Compound, Symmetry, Case, Method, Remark, Result
Tm4Ni3In, Pmm2, -, ML-r2SCAN meta-GGA, -, G 26.0 GPa
"hexagonal Pt2B(0001)/TiSi2(001) [Fddd] junction, lattice match 2", -, -, ML-r2SCAN+rVV10, this method failed a lab check, W_sep 4.17 J m-2
Mg4 Mn1 O8 Ti1, Cm, -, ML-HSE06 hybrid DFT, -, estimated band gap Eg 3.74 eV
Ag1 F6 Mo1 Na1, P-31c, -, ML-r2SCAN+U, -, electron effective mass m* 18.6 m_0
(101) stannic selenide surface, P42/mnm, from the bulk band edges, ML-r2SCAN meta-GGA, -, valence band maximum below the vacuum level 5.88 eV
film of V(110) on C(110) (diamond type), -, -, ML-r2SCAN+rVV10, this method failed a lab check, W_sep 6.10 J m-2
bilayer AgNH3Br, -, -, ML-r2SCAN+rVV10, this method failed a lab check, work of separation W_sep 0.325 J m-2
Ca6RuAs2, P21/c, (011) surface, ML-r2SCAN meta-GGA, -, WF 2.73 eV
ordered In0.8Ga0.2N, Pna21, N-site vacancy (V_N), ML-DD-RSH-CAM, further charges may be stable, (0/+1) defect level above the top of the valence band 1.04 eV
film of AgMg(110) on wurtzite-type AlN(10−10), -, -, ML-r2SCAN+rVV10, this method failed a lab check, W_sep 1.75 J m-2
ZnO(10-10) covered by GdSi, -, -, ML-r2SCAN meta-GGA, -, specific interfacial energy -2.17 J m-2
Sb(0001) on Ti2N(101) (anti-rutile structure), -, -, ML-r2SCAN+rVV10, this method failed a lab check, W_sep 1.94 J m-2
Ag(100)/single-layer MoSe2 contact, -, -, ML-r2SCAN+rVV10 with HSE06 band edges, this method failed a lab check, Ec − EF at the interface 0.53 eV
Ag1 Ca2 In1 S4, I-42m, -, ML-HSE06 hybrid DFT, -, ε∞ 4.50
(001) Ag2 Cd1 Ge1 Te4 surface, I-42m, -, ML-r2SCAN meta-GGA, -, valence band maximum below the vacuum level 5.03 eV
Y5Ga39Rh10, I4/mmm, (103) surface, ML-r2SCAN meta-GGA, -, surface formation energy 1.17 J m-2
trigonal La2O2S(0001)/cubic Ti3AlN(111) junction, -, -, ML-r2SCAN+rVV10, this method failed a lab check, W_sep 2.34 J m-2
Au1 Cl1 F5 Ir1, Pm, -, ML-r2SCAN+rVV10, -, formation energy -1.27 eV atom⁻¹
film of Hf(0001) on TiO2(101) (anatase type), -, -, ML-r2SCAN+rVV10 with HSE06 band edges, -, Ec − EF at the interface 0.01 eV
La2 O7 Sb1 Y1, Imma, -, ML-HSE06 hybrid DFT, -, ε∞ 3.85
Cr1 F6 Li1 Tl2, Fm-3m, -, ML-r2SCAN+U, -, hole mass 5.1 m_0
CdSe(000-1) covered by Sc3CoC4, -, -, ML-r2SCAN meta-GGA, -, specific interfacial energy -1.28 J m-2
amorphous Ge3Te93S4, -, -, ML-r2SCAN+rVV10, a learned potential made the glass, per-atom formation energy 0.12 eV atom⁻¹
Bi1 Cl1 F3 Rb1, Pbca, -, ML-HSE06 hybrid DFT, -, ε∞ 2.73
"R-3m AgScO2(01-12) on Fm-3m RbH(100), fit 2", -, -, ML-r2SCAN+rVV10 with HSE06 band edges, -, barrier height for holes going from AgScO2 to RbH 0.00 eV
(010) Hf2 N3 Na1 surface, Cmc21, -, ML-r2SCAN+rVV10, -, surface formation energy 1.73 J m-2
"CaTiO3/BiAlO3 heterostructure, pseudomorphic on NdGaO3(001)", -, -, an ML model of a dielectric-dependent hybrid+SOC, this method failed a lab check, barrier height for holes going from CaTiO3 to BiAlO3 -0.64 eV
"PbTiO3/BaTiO3 heterostructure, pseudomorphic on La0.5Y0.5ScO3(001)", -, -, an ML model of a dielectric-dependent hybrid+SOC, this method failed a lab check, barrier height for electrons going from PbTiO3 to BaTiO3 -0.03 eV
(01-1) In1 S2 Sb2 Se4 Tl3 surface, P1, -, ML-r2SCAN meta-GGA, -, valence band maximum below the vacuum level 4.97 eV
(001) K1 Mg6 Mo1 P6 Rb1 Se22 surface, P21/m, -, ML-r2SCAN meta-GGA, -, valence band maximum below the vacuum level 4.76 eV
Mg1 O5 Pb1 Sn1, P-1, -, ML-r2SCAN meta-GGA, -, total (electronic + ionic) dielectric constant 14.1
Fm-3m SrF2(110) on P-3m1 ZrSe2(0001), -, -, ML-r2SCAN+rVV10 with HSE06 band edges, -, barrier height for holes going from SrF2 to ZrSe2 -2.69 eV